ML estimates for materials that may not exist (not simulated directly):

[ML-r²SCAN+rVV10] glassy Ge24Te10Se66 (remark: a learned potential made the glass): modulus of elasticity = 14 GPa
[ML-r²SCAN+rVV10] amorphous S54Ca37Sr9 oxide (remark: a learned potential made the glass): modulus of elasticity = 49 GPa
[ML-r²SCAN+rVV10] glassy (Al2O3)0.472(ZnO)0.4(B2O3)0.128 (remark: a learned potential made the glass): modulus of elasticity = 117 GPa
[ML-r²SCAN+rVV10] glassy Hf33Ge37As6Sb24 (remark: a learned potential made the glass): modulus of elasticity = 76 GPa
[ML-r²SCAN+rVV10] glassy Nb20Te26Se54 (remark: a learned potential made the glass): modulus of elasticity = 23 GPa
[ML-r²SCAN+rVV10] amorphous Hf64Lu36 oxynitride with 33% N (remark: a learned potential made the glass): modulus of elasticity = 145 GPa
[ML-r²SCAN+rVV10] melt-quenched amorphous Ta57W9C34 (2.637 g/cm3) (remark: a learned potential made the glass): modulus of elasticity = 305 GPa
[ML-r²SCAN+rVV10] glassy (In2O3)0.395(Ga2O3)0.36(SnO2)0.246 (remark: a learned potential made the glass): modulus of elasticity = 115 GPa
[ML-r2SCAN] melt-quenched amorphous W38Ta25B37 (remark: a learned potential made the glass; the modulus is about 15% above a fully relaxed glass's): modulus of elasticity = 293 GPa
[ML-r²SCAN+rVV10] glassy Si0.4Zr0.32B0.28O1.495N0.243 (remark: a learned potential made the glass): modulus of elasticity = 84 GPa
[ML-r²SCAN+rVV10] amorphous As19Te55Se26 (remark: a learned potential made the glass): modulus of elasticity = 18 GPa
[ML-r²SCAN+rVV10] glassy Hf0.71Al0.29O1.667N0.125 (remark: a learned potential made the glass): modulus of elasticity = 158 GPa